# Surrogate-model predictions (not simulated directly)

Task: estimate the ML-DFT-r2SCAN result for amorphous N68Hf11Al15Si6 (remark: a learned potential made the glass).
Answer: mass per unit volume 5.69 g/cm3

Task: estimate the ML-DFT-r2SCAN result for the lithium barium indium fluoride Li7Ba32InF40 (space group No. 81).
Answer: estimated band-gap energy 0.00 eV